Crystal; Symmetry; Case; Functional; Remark; Result
SmOCl; P4/nmm; Cl vacancy; ML-DD-RSH-CAM; "further charges may be stable; 4f levels left out"; transition level above valence band (0/-1) 6.28 eV
Bi2TeSe2; R3m; Te-on-Bi antisite (TeBi); ML-HSE06 hybrid DFT; further charges may be stable; transition level above valence band (+1/0) 0.90 eV